| compound | theory | remark | electron barrier [eV] |
|---|---|---|---|
| Y3Al5O12 (110) (Ia-3d) with a PtCoO2 (01-12) (R-3m) overlayer | ML-r2SCAN+rVV10 with HSE06 band edges | this method failed a lab check | 3.49 |
| BaAgSb (0001) (P6_3/mmc) with a TaTe4 (100) (P4/mcc) overlayer, lattice match 2 | ML-r2SCAN+rVV10 with HSE06 band edges | this method failed a lab check | 0.77 |
| Pnma Co2Si(001) on Pnma P2O5(100) | ML-r2SCAN+rVV10 with HSE06 band edges | this method failed a lab check | 1.02 |
| Li2Te (111) (Fm-3m) with a Mo2N (001) (I4_1/amd) overlayer | ML-r2SCAN+rVV10 with HSE06 band edges | this method failed a lab check | 0.80 |
| Sb2TeSe2 (0001) (R3m) with a CuAl (001) (C2/m) overlayer | ML-r2SCAN+rVV10 with HSE06 band edges | this method failed a lab check | -0.23 |
| Rb2PbCl6 (100) (Fm-3m) with a Be (0001) (P6_3/mmc) overlayer | ML-r2SCAN+rVV10 with HSE06 band edges | this method failed a lab check | 0.55 |
| Fm-3m TbTe(100) on C2/c Y2GeO5(20-1) | ML-r2SCAN+rVV10 with HSE06 band edges | this method failed a lab check; 4f levels left out | 0.92 |
| Fd-3m LiGa(110) on I41/amd TiO2(112) | ML-r2SCAN+rVV10 with HSE06 band edges | this method failed a lab check | 0.16 |
| BAs (110) (F-43m) with an In (110) (I4/mmm) overlayer | ML-r2SCAN+rVV10 with HSE06 band edges | this method failed a lab check | 1.54 |
| BaBiO3 (10-1) (C2/m) with an ErSb (100) (Fm-3m) overlayer | ML-r2SCAN+rVV10 with HSE06 band edges | this method failed a lab check; 4f levels left out | -0.21 |
| KI (100) (Fm-3m) with a CrB (010) (Cmcm) overlayer | ML-r2SCAN+rVV10 with HSE06 band edges | this method failed a lab check | 1.07 |
| PbTiO3 (210) (P4mm) with a TiW (110) (Fd-3m) [bcc (110)] overlayer | ML-r2SCAN+rVV10 with HSE06 band edges | this method failed a lab check | 0.32 |
| Ba2SnO4 (001) (I4/mmm) with an Ag (111) (Fm-3m) overlayer | ML-r2SCAN+rVV10 with HSE06 band edges | this method failed a lab check | 1.95 |
| ZnGa2O4 (100) (Fd-3m) with a Ti (10-10) (P6_3/mmc) overlayer | ML-r2SCAN+rVV10 with HSE06 band edges | this method failed a lab check | 0.32 |
| Fm-3m Au(110) on F-43m ZnTe(110) | ML-r2SCAN+rVV10 with HSE06 band edges | this method failed a lab check | 1.30 |
| HfS2 (0001) (P-3m1) with a WB2 (0001) (P6_3/mmc) overlayer | ML-r2SCAN+rVV10 with HSE06 band edges | this method failed a lab check | 0.20 |
| Fm-3m Co2FeSi(110) on P-4m2 Si3Ge(112) [diamond structure (110)] | ML-r2SCAN+rVV10 with HSE06 band edges | this method failed a lab check | 0.30 |
| BaCu2S2 (101) (Pnma) with an Au (111) (Fm-3m) overlayer | ML-r2SCAN+rVV10 with HSE06 band edges | this method failed a lab check | 1.43 |
| La2O2S (0001) (P-3m1) with a Ru (0001) (P6_3/mmc) overlayer | ML-r2SCAN+rVV10 with HSE06 band edges | this method failed a lab check | 1.55 |
| NiF2 (101) (P4_2/mnm) with a TaB2 (0001) (P6/mmm) overlayer | ML-r2SCAN+rVV10 with HSE06 band edges | this method failed a lab check | 2.68 |
| Pr2O2Te (103) (I4/mmm) with a PtSi (011) (Pnma) overlayer, lattice match 2 | ML-r2SCAN+rVV10 with HSE06 band edges | this method failed a lab check; 4f levels left out | 1.03 |
| InP (100) (F-43m) with a TaO2 (100) (P4_2/mnm) overlayer | ML-r2SCAN+rVV10 with HSE06 band edges | this method failed a lab check | 0.29 |
| ThCl4 (001) (I4_1/amd) with an IrSi (011) (Pnma) overlayer | ML-r2SCAN+rVV10 with HSE06 band edges | this method failed a lab check | 1.44 |
| Fm-3m TaN(100) on Fm-3m CaTe(100) | ML-r2SCAN+rVV10 with HSE06 band edges | this method failed a lab check | 0.30 |
| BaZnOS (010) (Cmcm) with a TaAs2 (20-1) (C2/m) overlayer | ML-r2SCAN+rVV10 with HSE06 band edges | this method failed a lab check | 1.24 |
| ZnGa2S4 (100) (I-4) with a PrH2 (110) (Fm-3m) overlayer | ML-r2SCAN+rVV10 with HSE06 band edges | this method failed a lab check; 4f levels left out | 0.80 |
| ZnO (10-10) (P6_3mc) with a Sb (0001) (R-3m) overlayer | ML-r2SCAN+rVV10 with HSE06 band edges | this method failed a lab check | 0.33 |
| Ca3VC3 (001) (Cmcm) with a TiAl (110) (P4/mmm) overlayer, lattice match 2 | ML-r2SCAN+rVV10 with HSE06 band edges | this method failed a lab check | 0.48 |
| SiGe (110) (F-43m) with a NbAs (001) (I4_1md) overlayer | ML-r2SCAN+rVV10 with HSE06 band edges | this method failed a lab check | 0.84 |
| CdP2 (100) (Pna2_1) with a Ti6O (0001) (P-31c) overlayer, lattice match 2 | ML-r2SCAN+rVV10 with HSE06 band edges | this method failed a lab check | 0.90 |
| C2/m CuAl(001) on P42/mnm ZnSb2O6(100) | ML-r2SCAN+rVV10 with HSE06 band edges | this method failed a lab check | -0.47 |
| Nd2S3 (100) (Pnma) with a CuAu (001) (P4/mmm) overlayer | ML-r2SCAN+rVV10 with HSE06 band edges | this method failed a lab check; 4f levels left out | -0.31 |